# Output of a DFT surrogate for possibly hypothetical materials

With ML-r2SCAN, we obtain for PmTiSbO6 (P312) an electronic permittivity of 4.23.
With ML-r²SCAN+rVV10, we obtain for B11H12N4O (P-1) a mean electron mass of 6.6 electron masses.
With ML-HSE06, we obtain for Zn$_2$Mg$_2$ThCeBaN$_6$ (P-42m) an estimated band gap of 2.16 eV.
Calculations on an inverse perovskite Ti$_3$AlN(110) contact on orthorhombic LaFeO$_3$(100) with ML-r²SCAN+rVV10 with HSE06 band edges (remark: this method failed a lab check) yield an electron barrier of 1.05 eV.